Surrogate-model predictions

[ML-r²SCAN+rVV10] TaSe3(001) (P21/m) grown on Nb5Te4(100) (I4/m): W_sep = 0.9 J m-2
[ML-r²SCAN+rVV10] NiMnSb(100) (F-43m) grown on ErSb(100) (Fm-3m): W_sep = 2.6 J m-2
[ML-r²SCAN+rVV10] YB4(110) (P4/mbm) grown on YSe(100) (Fm-3m): W_sep = 2.1 J m-2
[ML-r²SCAN+rVV10] P6/mmm VB2(10-11) on P63/mmc Sr(10-10): W_sep = 2 J m-2
[ML-r²SCAN+rVV10] P-3m1 CaMg2Sb2(0001) on R-3m Th3N4(0001): W_sep = 1.2 J m-2
[ML-r²SCAN+rVV10] film of TiN(001) on YOF(0001) (remark: this method failed a lab check: a work of adhesion's change between two substrates): W_sep = 0.6 J m-2
[ML-r²SCAN+rVV10] PdGe(101) (Pnma) grown on Mo3Si(100) (Pm-3n): W_sep = 3.5 J m-2
[ML-r²SCAN+rVV10] ZnPdF6(0001) (R-3) grown on InF3(0001) (R-3c): W_sep = 0.8 J m-2
[ML-r²SCAN+rVV10] Mo(100) (Im-3m) grown on SiO2(10-11) (P3221) (remark: this method failed a lab check: work of separation): W_sep = 2.8 J m-2
[ML-r²SCAN+rVV10] LaRu2(110) (Fd-3m) grown on NbTe4(110) (P4/mcc): W_sep = 2.3 J m-2
[ML-r²SCAN+rVV10] MgO2H2(0001) (P-3m1) grown on KAuO2(001) (Pmmm): W_sep = 0.3 J m-2
[ML-r²SCAN+rVV10] AlTi4N3(0001) (P63/mmc) grown on Zr3AlN(010) (Cmcm): W_sep = 3.8 J m-2
[ML-r²SCAN+rVV10] Pm-3n V3Si(100) on P42/mnm RuO2(100): W_sep = 5.5 J m-2
[ML-r²SCAN+rVV10] TaB2(0001) (P6/mmm) grown on AcH2(110) (Fm-3m): W_sep = 1.9 J m-2
[ML-r²SCAN+rVV10] Ta2C(01-11) (P-3m1) grown on InP(110) (F-43m) (remark: this method failed a lab check: work of separation): W_sep = 1.9 J m-2
[ML-r²SCAN+rVV10] Cmcm ZrSi2(001) on P63/mcm Ti5Si3(10-10): W_sep = 3.8 J m-2
[ML-r²SCAN+rVV10] ZrS(001) (P4/nmm) grown on CaSnO3(010) (Pnma) (remark: this method failed a lab check: work of separation): W_sep = 1.1 J m-2
[ML-r²SCAN+rVV10] Zr2Si(101) (I4/mcm) grown on TiAl3(112) (I4/mmm): W_sep = 2.9 J m-2
[ML-r²SCAN+rVV10] Ta(110) (Im-3m) grown on MgB2(0001) (P6/mmm): W_sep = 7.4 J m-2
[ML-r²SCAN+rVV10] SiC(111)A (F-43m) grown on AlN(0001)A (P63mc): W_sep = 4.8 J m-2
[ML-r²SCAN+rVV10] Fm-3m ZrB12(111) on R-3m B6O(0001) (remark: this method failed a lab check: work of separation): W_sep = 5.3 J m-2
[ML-r²SCAN+rVV10] Fm-3m NiSi2(111) on Fm-3m Rh2P(111): W_sep = 3.1 J m-2
[ML-r²SCAN+rVV10] SnO2(110) (P42/mnm) grown on Tl2PtCl6(110) (Fm-3m): W_sep = 0.5 J m-2
[ML-r²SCAN+rVV10] ScSe(100) (Fm-3m) grown on ThGe(100) (Fm-3m): W_sep = 0.9 J m-2
[ML-r²SCAN+rVV10] Cu(100) (Fm-3m) grown on TbZn(111) (Pm-3m): W_sep = 2.7 J m-2
[ML-r²SCAN+rVV10] Nb2O5(100) (C2/c) grown on SrIn2P2(0001) (P63/mmc): W_sep = 1 J m-2
[ML-r²SCAN+rVV10] Al(110) (Fm-3m) grown on TiRe(110) (Pm-3m): W_sep = 4.3 J m-2
[ML-r²SCAN+rVV10] YSi2(11-20) (P6/mmm) grown on TaTe2(20-1) (C2/m): W_sep = 0.7 J m-2
[ML-r²SCAN+rVV10] NbN(100) (Fm-3m) grown on Er(0001) (P63/mmc): W_sep = 3 J m-2
[ML-r²SCAN+rVV10] I41/a CaWO4(112) on R-3m KLaO2(0001): W_sep = 0.3 J m-2
[ML-r²SCAN+rVV10] CuAu3(110) (Pm-3m) grown on RbGeI3(110) (Pm-3m) (remark: this method failed a lab check: work of separation): W_sep = 0.7 J m-2
[ML-r²SCAN+rVV10] TiIr3(100) (Pm-3m) grown on V3Sb(100) (Pm-3n): W_sep = 5.1 J m-2